Estimates, from a fitted model

Columns: ML-estimated polycrystalline bulk modulus [GPa]; ML-estimated Debye temperature [K]; ML-estimated enthalpy of formation ΔH_f [eV atom⁻¹]; ML-estimated volume per atom [Å³]; ML-estimated thermal conductivity κ [W m⁻¹ K⁻¹]
K2Hg2TeBr6Cl2: 14.0 117 -1.0 32.3 0.275
MnZn(TeO3)2: 46.8 281 -1.5 14.53 1.33
KSrF3: 43.7 336 -3.7 18.83 3.16
Ga6Se: 53 269 -0.21 21.5 10.4
CdH: 41.9 215 0.11 13.71 12.8
Pd0.5Ir0.5: 266 360 0.07 14.26 104
Zn0.52Be0.48Te: 56 269 -0.51 25.1 11.3
SrMg2Bi2: 36.5 225 -0.68 31.6 3.82
NdSO3 (Pm-3m, no. 221): 93 374 -2.7 13.80 2.73
Ge2TeO (R3m, no. 160): 31.9 190 -0.62 22.4 1.65
ZrTi4In2O2: 136 335 -1.4 15.28 6.2
Mn4V2P4O19: 87 483 -2.4 11.86 2.50
Co2Te: 74 246 -0.07 15.78 8.8
Ti2AlC0.36Au0.64: 149 389 -0.57 15.34 8.6
RbPO(OH)4: 24.3 305 -1.7 11.82 0.94
CaZrCl6 (Fm-3m, no. 225): 17.1 206 -2.3 30.6 1.59
K2Pt3S4: 26.0 143 -0.76 23.6 2.76
Gd4MgFe: 45.4 193 -0.12 27.4 1.18
Ca3GaP3 (Cmce): 56 377 -1.1 23.1 2.43
Be2IrO4: 213 554 -2.1 8.93 13.4
HoRu4P12: 181 560 -0.67 15.11 6.5
Ca0.1Cd0.9S: 58 213 -0.9 25.0 3.53
Y2CuS4 (P21/c, no. 14): 72 302 -1.8 21.4 1.70
K2OsS4: 18.1 181 -0.8 26.3 1.68